Approximate values: calculated results with some random noise added.

With exchange and correlation described by approximate r2SCAN, the association energy for P_Si (q = +1) + H_i (q = -1) ⇌ (P_Si-H_i) (q = 0) (> 0 is attractive) for H at an interstitial site adjacent to Si-site P in hafnon (HfO4Si) is about 0.5 eV.
With the approximate r²SCAN (VASP, relaxed, k points: 4, spin orbit: False) functional, the segregation energy E_seg from the bulk for sample 6 of the contact of amorphous Ti0.50(Si,Ge)0.50 on Si0.5Ge0.5 with Ge replaced by Sb at plane 4, site 3 (1 Ge and 3 Si neighbours) works out to about -0.7 eV.
Our approximate r²SCAN (VASP, relaxed) estimate of the electron barrier height shift for the Ga-for-Si substitution in layer 2 of a-Ti0.50(Si,Ge)0.50/Si0.5Ge0.5 interface sample 3 (site 2, NN: 2 Ge + 2 Si) is 0.26 eV.
Our approximate r²SCAN with HSE06 band edges estimate of the p-type Schottky barrier for the a-HfO2–crystalline Hf3Ta interface, with 7 O/nm² at the interface (remark: a learned potential made the glass; doubtful) is 4.7 eV.
With approximate HSE06, the ΔEc (GaAs relative to Ge) for the interface between the GaAs film and the Ge(110) substrate is about 0.05 eV.
Approximate r²SCAN+rVV10 with HSE06 band edges ΔEc (SnSe2 relative to HfS2) for SnSe2 on HfS2: about -0.3 eV.
The approximate r²SCAN with HSE06 band edges functional places the n-type Schottky barrier for ErAs on InAs(001) (remark: this method failed a lab check: a barrier's change between two contacts on one III–V crystal; this method failed a lab check: a barrier's change between two nitrides or other such compounds on Si or Ge; 4f levels left out) at about -0.7 eV.
For R-3m silver indium oxide (01-12) on a P4/ncc tristrontium silicate (101) substrate, the ΔEc (AgInO2 relative to Sr3SiO5) expected from approximate r²SCAN+rVV10 with HSE06 band edges is -4.05 eV.
If approximate r²SCAN+rVV10 with HSE06 band edges is used for MoSSe on PtSeTe, the resulting ΔEc (MoSSe relative to PtSeTe) is about 0.30 eV.
For S on a lattice site adjacent to N on a lattice site in Si, the association energy for neutral pair from neutral constituents (> 0 is attractive) expected from approximate HSE06 is 2.5 eV.
In approximate r2SCAN, the ΔE vs. main interface site (Ga site, GaAs atomic layer 8) associated with Fe in place of Al or Ga at the interface of Al0.5Ga0.5As on GaAs(001) (1.56×10¹⁴ per cm²) is 0.00 eV.
The approximate HSE06 data give the association energy for neutral pair from neutral constituents (> 0 is attractive) for Mg-site Ti adjacent to Mg-site Li in MgO as about 5.31 eV.
The work of separation for P213 CoSi(100) on Pnma TiB(001), according to approximate r²SCAN+rVV10, is about 4.17 J/m².
